{"formula": "Hf5Mn3CrN8", "sg": "P-42m, tetragonal", "xc": "ML-r2SCAN meta-GGA", "bulk modulus B [GPa]": 221}
{"formula": "Ba4As2Te", "sg": "Pnma, orthorhombic", "case": "V(As) defect", "xc": "ML-r²SCAN+rVV10 with HSE06 band edges", "remark": "further charges may be stable", "trap level Et − Ev (+/0) [eV]": 1.47}
{"formula": "Rb2CuAuF6", "sg": "P-1, triclinic", "xc": "ML-HSE06 hybrid DFT", "estimated Eg [eV]": 2.26}
{"formula": "Li10Ca22Al3Sn22 (021)", "sg": "Cmcm, orthorhombic", "xc": "ML-RPBE", "E_ads(H) from RPBE [eV]": -0.39}
{"formula": "LiLa2Ag", "sg": "F-43m, cubic", "xc": "ML-r2SCAN meta-GGA", "shear modulus G [GPa]": 13.5}
{"formula": "SiBCaOxNy glass (Si:B:Ca = 64:29:7, O:N = 81:19)", "xc": "ML-r²SCAN with HSE06's shift", "remark": "a learned potential made the glass; this method failed a lab check", "estimated Tauc gap energy ET [eV]": 5.81}
{"formula": "langbeinite-type Rb2Mg2W3O12", "xc": "ML-HSE06 hybrid DFT", "estimated Eg [eV]": 6.45}
{"formula": "Al17As56S27 glass", "xc": "ML-r²SCAN with HSE06's shift", "remark": "a learned potential made the glass; this method failed a lab check", "estimated Tauc gap energy ET [eV]": 1.42}
{"formula": "S20H14O2", "sg": "P-1, triclinic", "case": "C(O) defect", "xc": "ML-DD-RSH-CAM", "remark": "further charges may be stable", "trap level Et − Ev (+/0) [eV]": 1.18}
{"formula": "Ti3Co2PtN5", "sg": "P4/mbm, tetragonal", "xc": "ML-r2SCAN meta-GGA", "bulk modulus B [GPa]": 248}
{"formula": "Sr6PmMg2Cu7Ge7", "sg": "R3, rhombohedral", "xc": "ML-r2SCAN meta-GGA", "remark": "4f levels left out", "estimated Eg [eV]": 0.00}
{"formula": "Y3BiS6", "sg": "P21/m, monoclinic", "case": "Ag(i) defect", "xc": "an ML model of the study of a defect (r²SCAN, against HSE06's band edges)", "remark": "further charges may be stable", "mid-gap defect formation energy in the most favourable chemical-potential limit [eV]": 0.46}
{"formula": "Ag (110) [Fm-3m] covered by HoMg (100) [Pm-3m]", "xc": "ML-r²SCAN+rVV10", "remark": "this method failed a lab check", "work of interfacial separation [J m⁻²]": 2.60}
{"formula": "VPd3 on Si(001), with segregated Se", "xc": "ML-r²SCAN with HSE06 band edges", "remark": "this method failed a lab check", "n-type barrier height [eV]": 0.49}
{"formula": "Mg0.8Ta0.2O1.3–4H-SiC interface", "xc": "ML-r²SCAN with hybrid band edges", "remark": "a learned potential made the glass; this method failed a lab check", "conduction-edge offset (Mg0.8Ta0.2O1.3 relative to 4H-SiC) [eV]": 0.36}
{"formula": "HfRh3 on CdS (0001)", "xc": "ML-r²SCAN with HSE06 band edges", "remark": "this method failed a lab check", "n-type barrier height [eV]": -0.11}
{"formula": "Y0.5Bi0.5LuO3/SrZrO3 on CaZrO3(001)", "xc": "an ML model of a dielectric-dependent hybrid + SOC", "remark": "this method failed a lab check", "conduction-band edge of SrZrO3 above that of Y0.5Bi0.5LuO3 [eV]": 0.22}
{"formula": "film of NiRh on HfO2, interfacial oxygen 7 nm⁻²", "xc": "ML-r2SCAN meta-GGA", "remark": "a learned potential made the glass", "unrelaxed work of separation [J m⁻²]": 2.20}
{"formula": "La2PdSi", "sg": "P21/m, monoclinic", "xc": "ML-r2SCAN meta-GGA", "average linear thermal expansion coefficient at 300 K [ppm/°C]": 10.7}
{"formula": "Ra5SrO6", "sg": "C2/m, monoclinic", "xc": "ML-r2SCAN meta-GGA", "remark": "without LO-TO splitting", "maximum zone-center phonon frequency (no LO-TO splitting) [1/cm]": 364}
{"formula": "amorphous Al45Mg24Fe21Si10 oxide", "xc": "ML-r²SCAN with HSE06's shift", "remark": "a learned potential made the glass; this method failed a lab check", "estimated Tauc gap energy ET [eV]": 4.40}
{"formula": "baddeleyite-type HfO2 (001)–Zn (0001) interface", "xc": "ML-r²SCAN+rVV10 with HSE06 band edges", "n-type barrier height [eV]": 1.33}
{"formula": "La0.65Hf0.35O1.675 glass", "xc": "ML-r2SCAN meta-GGA", "remark": "a learned potential made the glass", "zero-frequency dielectric constant": 23.7}
{"formula": "Pm-3m TiRu(110) on P63/mmc LiO(0001)", "xc": "ML-r²SCAN+rVV10 with HSE06 band edges", "remark": "this method failed a lab check", "n-type barrier height [eV]": 3.06}